Compound	Method	Remark	Electron barrier height [eV]
P63/mmc Tc(10-10) on Fm-3m NaCl(100), fit 2	ML-r2SCAN+rVV10 with HSE06 band edges	this method failed a lab check	2.1
rock-salt LaBi(100)/monoclinic As2Te3(201) contact	ML-r2SCAN+rVV10 with HSE06 band edges	this method failed a lab check	0.1
hexagonal C(0001)/tetragonal ZnGeP2(101) contact	ML-r2SCAN+rVV10 with HSE06 band edges	this method failed a lab check	1.1
Cmcm YSi(001) on P63/m Si3N4(0001)	ML-r2SCAN+rVV10 with HSE06 band edges	this method failed a lab check	3.8
bcc Mo(110)/tetragonal SnO2(100) contact	ML-r2SCAN+rVV10 with HSE06 band edges	this method failed a lab check	-0.5
cubic SrTl(100)/cubic PbS(100) contact	ML-r2SCAN+rVV10 with HSE06 band edges	this method failed a lab check	-0.2
MAX-phase Ti2AlN(0001)/rhombohedral Bi2Se3(0001) contact	ML-r2SCAN+rVV10 with HSE06 band edges	this method failed a lab check	-0.6
orthorhombic Cu2SnTe3(010)/orthorhombic Cd2GeAs4(001) contact, lattice match 3	ML-r2SCAN+rVV10 with HSE06 band edges	this method failed a lab check	0.6
413 MAX phase AlTi4N3(0001)/cubic Cs2SnCl6(111) contact	ML-r2SCAN+rVV10 with HSE06 band edges	this method failed a lab check	-0.1
rhombohedral PdCoO2(0001)/β-Mg2V2O7(001) contact	ML-r2SCAN+rVV10 with HSE06 band edges	this method failed a lab check	0.6
cubic V3Sn(110)/hexagonal In2Se3(10-10) contact	ML-r2SCAN+rVV10 with HSE06 band edges	this method failed a lab check	0.5
tetragonal V5Si3(100)/cubic Li3Sb(100) contact, lattice match 3	ML-r2SCAN+rVV10 with HSE06 band edges	this method failed a lab check	0.5